Predictions of a model fitted to DFT for possibly hypothetical materials (not calculations):

formula; symmetry; method; G [GPa]
TiCuO3; No. 59; ML-r²SCAN+U; 57
Ga2Al4O9; No. 12; ML-DFT (PBEsol); 96
RuScGa2; No. 53; ML-r²SCAN+rVV10; 63
Hf4V2In5; No. 10; ML-DFT (r2SCAN); 56
CuZn2O3; No. 131; ML-DFT (r2SCAN); 37.4
Mg14AgSn; P4/mmm; ML-DFT (r2SCAN); 19.4
SeMo; No. 67; ML-DFT (PBEsol); 21.4
SrZnGaPtAu4; No. 166; ML-DFT (r2SCAN); 26.2
LiSrAlH6; No. 163; ML-r²SCAN+rVV10; 29.1
La2Co2Si; C2/c; ML-DFT (r2SCAN); 24.1
Sc13Hf2; No. 2; ML-DFT (r2SCAN); 33.7
Ca2Al3Pd12; No. 2; ML-DFT (PBEsol); 43.5
HoSF; No. 166; ML-DFT (r2SCAN); 47.0
Cs7Cd2Ge8S18; No. 2; ML-DFT (r2SCAN); 7.5
La5PdSe4; No. 139; ML-DFT (PBEsol); 31.1
Cu2MgHfTe4; No. 111; ML-r²SCAN+rVV10; 14.8